Task: estimate the ML-r²SCAN result for hexagonal Mg2Ti3S8 [P63mc, No. 186].
Answer: CBM effective mass 1.1 m₀

Task: estimate the ML-r²SCAN result for rhombohedral LiGa(CO3)2 [R-3, No. 148].
Answer: CBM effective mass 1.1 m₀

Q: What does ML-r²SCAN+rVV10 give for cubic SrAl2O4 [Fd-3m, No. 227]?
A: The CBM effective mass is 0.4 m₀.

Q: What does ML-r²SCAN+rVV10 give for RbK3S2 [P-4m2]?
A: The CBM effective mass is 0.4 m₀.

Q: What does ML-r²SCAN give for tetragonal SrGeTe2 [P4/mmm, No. 123]?
A: The CBM effective mass is 0.14 m₀.

Task: estimate the ML-r²SCAN+rVV10 result for C6H8Cl2N4 [I4mm].
Answer: CBM effective mass 3 m₀

Task: estimate the ML-r²SCAN+U result for tetragonal FeTiAsO6 [P42nm, No. 102].
Answer: CBM effective mass 4 m₀

Q: What does ML-r²SCAN give for triclinic TbInPb2F10 [P-1, No. 2]?
A: The CBM effective mass is 1.0 m₀.

Q: What does ML-r²SCAN give for Cs4Rb2Be3O6 [P4mm]?
A: The CBM effective mass is 0.5 m₀.

Task: estimate the ML-r²SCAN result for BaMg2(PO4)2 [R-3].
Answer: CBM effective mass 0.5 m₀

Q: What does ML-r²SCAN+rVV10 give for orthorhombic Mg4Zn9GeS14 [C2221, No. 20]?
A: The CBM effective mass is 0.6 m₀.

Q: What does ML-r²SCAN give for cubic MgTiRhAl [F-43m, No. 216]?
A: The CBM effective mass is 1.6 m₀.

Q: What does ML-r²SCAN give for ScF3 [Pm-3m]?
A: The CBM effective mass is 2.1 m₀.

Q: What does ML-r²SCAN give for SnGeF6 [Fm-3m]?
A: The CBM effective mass is 0.7 m₀.

Task: estimate the ML-r²SCAN+rVV10 result for monoclinic NH4La(C2O4)(PO4)·H2O [P21/c, No. 14].
Answer: CBM effective mass 9 m₀

Q: What does ML-r²SCAN+rVV10 give for triclinic K3Mg2In3Te3Se5 [P-1, No. 2]?
A: The CBM effective mass is 0.3 m₀.

Q: What does ML-HSE06+SOC give for MgCa5O6 [C2/m]?
A: The CBM effective mass is 0.6 m₀.

Task: estimate the ML-r²SCAN+rVV10 result for monoclinic Pb2MgS2Cl2 [C2/m, No. 12].
Answer: CBM effective mass 0.5 m₀

Q: What does ML-r²SCAN+rVV10 give for tetragonal Au2GaBS4 [I-4, No. 82]?
A: The CBM effective mass is 0.16 m₀.

Task: estimate the ML-r²SCAN result for monoclinic CuMgV2O7 [P21/c, No. 14].
Answer: CBM effective mass 17 m₀

Q: What does ML-r²SCAN+rVV10 give for monoclinic WReSe4 [Pm, No. 6]?
A: The CBM effective mass is 0.9 m₀.

Q: What does ML-r²SCAN+U give for Mg32V7MoO40 [P4/m]?
A: The CBM effective mass is 1.0 m₀.

Task: estimate the ML-r²SCAN result for hexagonal RbGe3NbO9 [P-6c2, No. 188].
Answer: CBM effective mass 1.6 m₀

Q: What does ML-r²SCAN+U give for CoCrO4H2 [R-3m]?
A: The CBM effective mass is 3 m₀.

Task: estimate the ML-r²SCAN result for monoclinic KAg2Sc3O6 [C2/m, No. 12].
Answer: CBM effective mass 1.0 m₀

Q: What does ML-r²SCAN+rVV10 give for cubic CsRbTe3 [P213, No. 198]?
A: The CBM effective mass is 1.2 m₀.

Q: What does ML-r²SCAN+rVV10 give for triclinic Si6H24F2N12O10P2 [P1, No. 1]?
A: The CBM effective mass is 0.6 m₀.

Task: estimate the ML-r²SCAN result for orthorhombic Sr2GdCu2GaO7 [Ima2, No. 46].
Answer: CBM effective mass 1.0 m₀

Q: What does ML-r²SCAN give for triclinic Na6MoW2O6F12 [P-1, No. 2]?
A: The CBM effective mass is 24 m₀.

Q: What does ML-r²SCAN+rVV10 give for triclinic Pb2HgSO6 [P-1, No. 2]?
A: The CBM effective mass is 0.8 m₀.

Task: estimate the ML-r²SCAN result for monoclinic NaAuO2 [C2/m, No. 12].
Answer: CBM effective mass 0.8 m₀

Q: What does ML-r²SCAN give for triclinic K3Na3Se2O6 [P-1, No. 2]?
A: The CBM effective mass is 1.7 m₀.